Machine-learning estimates, not calculations

rutile SnO2, nearest-neighbor pair of Ca substituting for Sn and C in place of one Sn atom by ML-HSE06 → binding energy (positive if they attract) (C_Sn(+1) + Ca_Sn(0) → C_Sn–Ca_Sn(+1)) 1.79 eV
4H-SiC, In_C-Si_C pair by ML-estimated HSE06 (remark: shallow levels aren't counted) → position of the +3/+2 level above the VBM 0.23 eV
2H-WSe2 (P63/mmc), complex of a Mg_W substitution and Ti at a W site by ML-predicted HSE06 → binding energy (positive if they attract) (Mg_W(-1) + Ti_W(-1) → Mg_W–Ti_W(-2)) 0.22 eV
ZnTe (F-43m), H atom at an interstitial site in the -1 charge state, zinc-blende by surrogate r2SCAN → long-range migration barrier 0.86 eV
c-Si, nearest-neighbour pair of a single Co interstitial and the Na_i defect by ML-HSE06 (remark: shallow levels aren't counted) → +2/+1 thermodynamic level (from VBM) 0.71 eV
rhombohedral YOF, Sb(Y) diffusing via V(Y) in the -1 charge state by ML-estimated r2SCAN → migration barrier 3.37 eV
B4 ZnO, defect pair of a vanadium interstitial defect and lutetium substituting for zinc by estimated HSE06 hybrid DFT → association energy (neutral pair from neutral constituents, energy released on pairing) -0.26 eV
germanium, In_Ge-Cr_i pair by ML-estimated HSE06 → complex binding energy for total charge +1 0.82 eV
α-Al2O3 (R-3c), substitutional Ag on the Al site adjacent to Be substituting for Al by ML-predicted HSE06 (remark: shallow levels aren't counted) → +2/+1 level, VBM-referenced 0.2 eV
β-Si3N4, B on Si's site next to Sc on Si's site by ML-predicted HSE06 → binding energy (positive if they attract) (Fermi level at mid-gap) -0.42 eV
cubic BAs, nearest-neighbour pair of Nb occupying one B site and one Ta atom in place of a host B atom by ML-predicted HSE06 → association energy for Nb_B(+1) + Ta_B(+2) → Nb_B–Ta_B(+3) -0.49 eV
InGaZnO4 (P2/m), K substituting for Zn adjacent to Mg occupying one Ga site, an ordered alloy by surrogate HSE06 (remark: shallow levels aren't counted) → transition level above valence band (+1/0) 0.33 eV